# Values estimated by a neural network for possibly hypothetical materials

According to ML-r2SCAN+rVV10, amorphous In22As13Ga5Te60 (remark: a learned potential made the glass) has a material density of 5.59 g/cm³. According to ML-r2SCAN+rVV10 with HSE06 band edges, P41212 TeO2(110) on P-62m SrP(10-10) has a VBM of TeO2 relative to SrP of -2.33 eV. At the ML-r2SCAN with HSE06's shift level, Hf0.56Y0.22Zr0.22O1.89 glass (remark: a learned potential made the glass; this method failed a lab check) shows an estimated E_Tauc of 5.33 eV. At the ML-r2SCAN+U and HSE06 level, tetragonal CrLaCaO4 (space group I4mm) shows a static dielectric constant ε0 of 24.6. According to ML-r2SCAN, Al0.67Mg0.17Si0.16O1.495 glass (remark: a learned potential made the glass) has an εs of 7.9. At the ML-PBEsol+SOC level, hexagonal AlNb2C (space group P63/mmc) shows a room-temperature resistivity of 16.6 μΩ cm. At the ML-r2SCAN level, cubic Al12CuSc4 (space group Im-3m) shows an enthalpy of formation of -0.38 eV per atom. At the ML-HSE06 level, Cs3SnF7 (space group P4/mbm) shows a high-frequency dielectric constant ε∞ of 2.14.